Formula & Space group & Case & Method & Remark & Result \\
\hline
Ba3Si2Se2 & P21/m & missing Si atom & ML-HSE06 & further charges may be stable & ε(0/1-) − Ev 1.4 eV \\
Ni(001) coating on HfC(001) & - & - & ML-r2SCAN+rVV10 & this method failed a lab check & work of separation 3.4 J/m² \\
titanium dioxide & P42/mnm & Nb substitutional on Ti & ML-r2SCAN with HSE06 band edges & further charges may be stable & ε(1+/0) − Ev 3.1 eV \\
(0001) Ca3Ga2O6 surface & R-3c & - & ML-r²SCAN & - & IP 5.3 eV \\
CsHf2N3 & P63/mmc & - & ML-r²SCAN & - & K0 142 GPa \\
VPd3/Si(111) & - & - & ML-r²SCAN & - & interfacial energy -1.0 J/m² \\
junction between AlSb and Ga0.375In0.625As, strained to GaSb (001) & - & - & ML-HSE06 with spin–orbit coupling & this method failed a lab check & valence band step from In0.625Ga0.375As to AlSb 0.1 eV \\
Y0.8Si0.2OxNy glass (N/(N+O) = 0.05) & - & - & ML-r2SCAN with HSE06's shift & a learned potential made the glass; this method failed a lab check & predicted Tauc band gap 4.7 eV \\
junction between BaTiO3 and PbHfO3, strained to Sr0.5Pb0.5TiO3 (001) & - & - & an ML model of a dielectric-dependent hybrid with spin–orbit coupling & this method failed a lab check & conduction band step from BaTiO3 to PbHfO3 0.4 eV \\
amorphous Zn71Se16Ta13 oxide & - & - & ML-r2SCAN+rVV10 & a learned potential made the glass & E 81 GPa \\
(0 0 1) Sn8IrLa2 surface & P4/mmm & - & ML-r²SCAN & - & workfunction 4.2 eV \\
ZrNi on GaSb(110) & - & - & ML-r2SCAN with HSE06 band edges & this method failed a lab check & Schottky barrier Φn 0.3 eV \\